According to ML-r2SCAN+rVV10 with HSE06 band edges, single-layer PdS2 supported on PdTe2 (remark: this method failed a lab check) has an Ec − EF at the interface of 0.73 eV. According to ML-r2SCAN+rVV10 with HSE06 band edges, single-layer MoSi2N4 supported on Ru(10-11) (remark: this method failed a lab check) has an Ec − EF at the interface of 0.09 eV. At the ML-r2SCAN+rVV10 with HSE06 band edges level, single-layer PtSe2 supported on PdBi2 (remark: this method failed a lab check) shows an Ec − EF at the interface of 0.56 eV. At the ML-r2SCAN+rVV10 with HSE06 band edges level, single-layer GeS supported on In(001) (remark: this method failed a lab check) shows an Ec − EF at the interface of 0.85 eV. At the ML-r2SCAN+rVV10 with HSE06 band edges level, monolayer ZrS2 on ZrSiTe (remark: this method failed a lab check) shows an Ec − EF at the interface of 0.29 eV. According to ML-r2SCAN+rVV10 with HSE06 band edges, single-layer ZrSe2 supported on 1T-TaSe2 (remark: this method failed a lab check) has an Ec − EF at the interface of 0.26 eV. At the ML-r2SCAN+rVV10 with HSE06 band edges level, single-layer SnO supported on ZrSiTe (remark: this method failed a lab check) shows an Ec − EF at the interface of 2.22 eV. According to ML-r2SCAN+rVV10 with HSE06 band edges, single-layer WSi2N4 supported on Ta(111) (remark: this method failed a lab check) has an Ec − EF at the interface of 0.15 eV. At the ML-r2SCAN+rVV10 with HSE06 band edges level, single-layer SnO supported on Cu(100) (remark: this method failed a lab check) shows an Ec − EF at the interface of 1.59 eV. According to ML-r2SCAN+rVV10 with HSE06 band edges, monolayer MoSi2N4 on Td-WTe2 (remark: this method failed a lab check) has an Ec − EF at the interface of 0.95 eV. According to ML-r2SCAN+rVV10 with HSE06 band edges, single-layer PdSe2 supported on Pt(110) (remark: this method failed a lab check) has an Ec − EF at the interface of 1.00 eV. According to ML-r2SCAN+rVV10 with HSE06 band edges, single-layer HfSe2 supported on Sc(10-10) (remark: this method failed a lab check) has an Ec − EF at the interface of 0.27 eV. According to ML-r2SCAN+rVV10 with HSE06 band edges, single-layer SnS2 supported on Ni(111) (remark: this method failed a lab check) has an Ec − EF at the interface of 0.33 eV. According to ML-r2SCAN+rVV10 with HSE06 band edges, single-layer MoSi2N4 supported on PdTe2 (remark: this method failed a lab check) has an Ec − EF at the interface of 1.09 eV. According to ML-r2SCAN+rVV10 with HSE06 band edges, monolayer InSe on VTe2 (remark: this method failed a lab check) has an Ec − EF at the interface of 0.78 eV. According to ML-r2SCAN+rVV10 with HSE06 band edges, single-layer SnS supported on ZrC(100) (remark: this method failed a lab check) has an Ec − EF at the interface of 1.19 eV. At the ML-r2SCAN+rVV10 with HSE06 band edges level, single-layer GeS supported on TiTe2 (remark: this method failed a lab check) shows an Ec − EF at the interface of 1.79 eV. According to ML-r2SCAN+rVV10 with HSE06 band edges, single-layer α-In2Se3 (octahedral In down) supported on Bi(0001) (remark: this method failed a lab check) has an Ec − EF at the interface of -0.43 eV. At the ML-r2SCAN+rVV10 with HSE06 band edges level, monolayer MoTe2 on Bi(0001) (remark: this method failed a lab check) shows an Ec − EF at the interface of 0.30 eV. At the ML-r2SCAN+rVV10 with HSE06 band edges level, single-layer BiOBr supported on PtTe2 (remark: this method failed a lab check) shows an Ec − EF at the interface of -0.28 eV. According to ML-r2SCAN+rVV10 with HSE06 band edges, monolayer SnO on Al(110) (remark: this method failed a lab check) has an Ec − EF at the interface of 1.63 eV. According to ML-r2SCAN+rVV10 with HSE06 band edges, single-layer SnO supported on HfTe2 (remark: this method failed a lab check) has an Ec − EF at the interface of 2.63 eV. According to ML-r2SCAN+rVV10 with HSE06 band edges, monolayer WSi2N4 on Pt(110) (remark: this method failed a lab check) has an Ec − EF at the interface of 1.07 eV. At the ML-r2SCAN+rVV10 with HSE06 band edges level, single-layer ZrS3 supported on Cu(100) (remark: this method failed a lab check) shows an Ec − EF at the interface of 0.25 eV. At the ML-r2SCAN+rVV10 with HSE06 band edges level, single-layer PtSe2 supported on Ru(11-20) (remark: this method failed a lab check) shows an Ec − EF at the interface of 1.53 eV. According to ML-r2SCAN+rVV10 with HSE06 band edges, monolayer PtTe2 on Y(0001) (remark: this method failed a lab check) has an Ec − EF at the interface of 0.98 eV. At the ML-r2SCAN+rVV10 with HSE06 band edges level, single-layer α-In2Se3 (octahedral In down) supported on NiTe2 (remark: this method failed a lab check) shows an Ec − EF at the interface of -0.33 eV. According to ML-r2SCAN+rVV10 with HSE06 band edges, monolayer PtSe2 on In(101) (remark: this method failed a lab check) has an Ec − EF at the interface of 0.62 eV. At the ML-r2SCAN+rVV10 with HSE06 band edges level, single-layer SnO supported on TaSe2 (remark: this method failed a lab check) shows an Ec − EF at the interface of 3.06 eV. According to ML-r2SCAN+rVV10 with HSE06 band edges, single-layer MoTe2 supported on VN(100) (remark: this method failed a lab check) has an Ec − EF at the interface of 0.30 eV. At the ML-r2SCAN+rVV10 with HSE06 band edges level, single-layer MoSSe (Se side down) supported on As(01-12) (remark: this method failed a lab check) shows an Ec − EF at the interface of 0.83 eV. At the ML-r2SCAN+rVV10 with HSE06 band edges level, single-layer TiS3 supported on Cr(110) (remark: this method failed a lab check) shows an Ec − EF at the interface of -0.05 eV.